Estimated by a model fitted to DFT

* film of Ti (0001) on Nb$_3$Te$_4$ (10-10): ML-predicted r²SCAN+rVV10 ideal work of separation 2.5 J/m^2
* film of Na (110) on Sc$_3$InN (110): ML-predicted r²SCAN+rVV10 ideal work of separation 0.85 J/m^2
* film of KBrO$_3$ (11-20) on CaMg$_2$N$_2$ (10-11): ML-predicted r²SCAN+rVV10 ideal work of separation 0.65 J/m^2
* Fm-3m NiSi2(111) on Ibam SiSe2(110): ML-predicted r²SCAN+rVV10 (remark: this method failed a lab check: work of separation) ideal work of separation 0.26 J/m^2
* film of Ti$_3$O (10-10) on Fe$_3$C (110): ML-predicted r²SCAN+rVV10 ideal work of separation 3.52 J/m^2
* Fm-3m HfC(100) on P4/mmm TaRu(110): ML-predicted r²SCAN+rVV10 ideal work of separation 3.92 J/m^2
* film of IrGe$_4$ (0001) on Pd (111): ML-predicted r²SCAN+rVV10 ideal work of separation 3.38 J/m^2
* film of TaIr$_3$ (100) on CdCN$_2$ (11-20): ML-predicted r²SCAN+rVV10 (remark: this method failed a lab check: work of separation) ideal work of separation 2.2 J/m^2
* film of ThP (100) on YGa$_2$ (11-20): ML-predicted r²SCAN+rVV10 ideal work of separation 1.61 J/m^2
* P-3m1 TiTe2(0001) on Cmc21 K2Se3(110): ML-predicted r²SCAN+rVV10 (remark: this method failed a lab check: work of separation) ideal work of separation 0.27 J/m^2
* film of Nb$_3$Ge (100) on In (001): ML-predicted r²SCAN+rVV10 ideal work of separation 2.63 J/m^2
* I41/amd YSi2(103) on C2/m In2Ge2O7(110): ML-predicted r²SCAN+rVV10 (remark: this method failed a lab check: work of separation) ideal work of separation 1.38 J/m^2